crystal  theory  remark  electron Schottky barrier [eV]
Fm-3m TiN(100) on Cmc21 Si2N2O(010)  ML-r2SCAN+rVV10 with HSE06 band edges  this method failed a lab check  3.82
Ag (100) [Fm-3m] on top of Cs₂PbCl₆ (111) [Fm-3m]  ML-r2SCAN+rVV10 with HSE06 band edges  this method failed a lab check  0.01
Rh (111) [Fm-3m] on top of LuNbO₄ (010) [C2/c]  ML-r2SCAN+rVV10 with HSE06 band edges  this method failed a lab check  1.08
V₃S (110) [I-42m] on top of C (110) [Fd-3m]  ML-r2SCAN+rVV10 with HSE06 band edges  this method failed a lab check  4.29
Fm-3m NbN(100) on Fmmm K2As3(011)  ML-r2SCAN+rVV10 with HSE06 band edges  this method failed a lab check  0.54
P63/mmc Mg(0001) on P63/mmc InGaO3(0001)  ML-r2SCAN+rVV10 with HSE06 band edges  this method failed a lab check  -0.53
Pt (111) [Fm-3m] on top of Lu₂O₃ (110) [Ia-3]  ML-r2SCAN+rVV10 with HSE06 band edges  this method failed a lab check  3.01
CoSi (100) [P2₁3] on top of Bi₂O₂Te (112) [I4/mmm]  ML-r2SCAN+rVV10 with HSE06 band edges  this method failed a lab check  -0.41
TaSi₂ (10-11) [P6₄22] on top of Li₃Sb (100) [Fm-3m], coincidence cell 3  ML-r2SCAN+rVV10 with HSE06 band edges  this method failed a lab check  0.76
Pm-3m ScAl3(110) on R-3m Bi2Te3(0001)  ML-r2SCAN+rVV10 with HSE06 band edges  this method failed a lab check  -0.75
CrB (010) [Cmcm] on top of BaCO₃ (101) [Pnma]  ML-r2SCAN+rVV10 with HSE06 band edges  this method failed a lab check  1.95
Na (110) [Im-3m] on top of Bi₂Te₂Se (0001) [R-3m]  ML-r2SCAN+rVV10 with HSE06 band edges  this method failed a lab check  -1.00